Properties predicted by machine learning for known or invented materials (not first-principles results):

[ML-HSE06 + SOC] Hg₀.₅₆₂₅Cd₀.₄₃₇₅S₀.₇₅Se₀.₂₅/In₀.₂₅Al₀.₇₅As₀.₇₅Sb₀.₂₅ heterostructure, pseudomorphic on In₀.₆₂₅Al₀.₃₇₅As(001) (remark: this method failed a lab check): CBO (second layer − the first layer) = 1.39 eV